compound, symmetry, system, functional, remark, result
Ge2 O7 Si2(131) slab, "C2/c, no. 15", -, ML-r²SCAN, -, surface energy γ 0.84 J/m^2
Na2 Ti1, "Fddd, no. 70", -, ML-PBEsol, -, intrinsic resistivity at 300 K 36.3 μΩ-cm
BaCdNi2As3Ru4, Pmma, (001) surface, ML-r²SCAN, -, work function φ 1.82 eV
YIn3/ZnSe(110) contact, -, -, ML-r²SCAN, -, interface energy E_int -0.30 J/m^2
Ag(001)/ScPO4(100) stack, -, -, ML-r²SCAN+rVV10 with HSE06 band edges, -, electron Schottky barrier 1.83 eV
V3RuMn2, P4/mmm, -, ML-r²SCAN, -, plasma frequency 4.05 eV
CsAsP2O8, P-3, -, ML-r²SCAN, -, hole mass 3.7 m_e
Al9 B1 O19 Si2(010) slab, "Cm, no. 8", -, ML-r²SCAN, -, surface energy γ 1.94 J/m^2
N4 O10, "R3c, no. 161", -, ML-HSE06, -, predicted band gap Eg 4.55 eV
Ag1 As1 Ba2 S1(10-14) slab, "P63/mmc, no. 194", -, ML-r²SCAN+rVV10, -, IP 3.13 eV
monolayer PdS2 on HfN(100), -, -, ML-r²SCAN+rVV10 with HSE06 band edges, this method failed a lab check, electron Schottky barrier 0.96 eV
Al1 Au2 Pd1, "Fmmm, no. 69", -, ML-r²SCAN, -, shear modulus μ 33.4 GPa